Q: What does ML-r2SCAN+rVV10 give for ScIrF6 [P2/m]?
A: The estimated minimum vertical band gap in the presence of SOC is 2.25 eV.

Task: estimate the ML-r2SCAN+rVV10 result for MgGaICl4 [C2/m].
Answer: estimated minimum vertical band gap in the presence of SOC 3.01 eV

Q: What does ML-r2SCAN+rVV10 give for B2H6Cl4SPo [P2_1/c]?
A: The estimated minimum vertical band gap in the presence of SOC is 2.72 eV.

Q: What does ML-r2SCAN+rVV10 give for In4SnO4 [Pa-3]?
A: The estimated minimum vertical band gap in the presence of SOC is 1.27 eV.

Q: What does ML-DFT-HSE06 give for AgTlSnS2 [P-4n2]?
A: The estimated minimum vertical band gap in the presence of SOC is 1.28 eV.

Task: estimate the ML-DFT-r2SCAN result for YCuSnSe2S [Cmcm].
Answer: estimated minimum vertical band gap in the presence of SOC 1.61 eV

Task: estimate the ML-DFT-HSE06 result for Th2N2ClF [R-3m].
Answer: estimated minimum vertical band gap in the presence of SOC 3.40 eV

Task: estimate the ML-r2SCAN+rVV10 result for Pb2CdO2BrCl [Cm].
Answer: estimated minimum vertical band gap in the presence of SOC 2.69 eV

Task: estimate the ML-DFT-r2SCAN result for Mn3CrAgSn2Sb3S12 [P2].
Answer: estimated minimum vertical band gap in the presence of SOC 1.02 eV

Task: estimate the ML-DFT-HSE06 result for BaTeO3 [P2_1/c].
Answer: estimated minimum vertical band gap in the presence of SOC 4.96 eV

Task: estimate the ML-r2SCAN+rVV10 result for Cr2XeF14 [P2_1/c].
Answer: estimated minimum vertical band gap in the presence of SOC 1.45 eV

Q: What does ML-DFT-HSE06 give for CaBi6O4(PO4)4 [P-1]?
A: The estimated minimum vertical band gap in the presence of SOC is 4.44 eV.

Q: What does ML-DFT-r2SCAN give for Hf2Pt2TiSn [I-42d]?
A: The estimated minimum vertical band gap in the presence of SOC is 0.96 eV.

Task: estimate the ML-DFT-HSE06 result for SnAtH [P3m1].
Answer: estimated minimum vertical band gap in the presence of SOC 1.21 eV

Q: What does ML-DFT-r2SCAN give for TlGdSiF6 [R-3c]?
A: The estimated minimum vertical band gap in the presence of SOC is 3.41 eV.

Task: estimate the ML-DFT-HSE06 result for Sr2SSe [R-3m].
Answer: estimated minimum vertical band gap in the presence of SOC 3.69 eV